Surrogate-model predictions

{"compound": "cubic CoGa (110)/tetragonal CuInS2 (110) junction", "method": "surrogate r²SCAN+rVV10", "remark": "this method failed a lab check: work of separation", "work of interfacial separation [J/m^2]": 1.16}
{"compound": "rutile-type IrO2 (100)/half-Heusler ZrCoBi (110) junction", "method": "surrogate r²SCAN+rVV10", "remark": "this method failed a lab check: work of separation", "work of interfacial separation [J/m^2]": 4.02}
{"compound": "cubic BeS (110)/rhombohedral perovskite CsGeI3 (11-20) junction", "method": "surrogate r²SCAN+rVV10", "work of interfacial separation [J/m^2]": 0.3}
{"compound": "interface between Sc (0001) and monoclinic tungsten trioxide-structured WO3 (001)", "method": "surrogate r²SCAN+rVV10", "remark": "this method failed a lab check: a work of adhesion's change between two substrates", "work of separation (WoS) [J/m^2]": 4.02}
{"compound": "Pnnm CrB4(101) on Pm-3m ZrRu(110)", "method": "surrogate r²SCAN+rVV10", "work of interfacial separation [J/m^2]": 4.03}
{"compound": "orthorhombic SrSi6N8 (100)/cubic BaSe (100) junction", "method": "surrogate r²SCAN+rVV10", "work of interfacial separation [J/m^2]": 1.52}
{"compound": "NaCl-type InTe (110)/tetragonal Mo5Si3 (110) junction", "method": "surrogate r²SCAN+rVV10", "work of interfacial separation [J/m^2]": 2.24}
{"compound": "interface between CuAu (101) and rutile-structured OsO2 (101)", "method": "surrogate r²SCAN+rVV10", "remark": "this method has passed no lab check, and failed one on pairs that react", "work of separation (WoS) [J/m^2]": 1.62}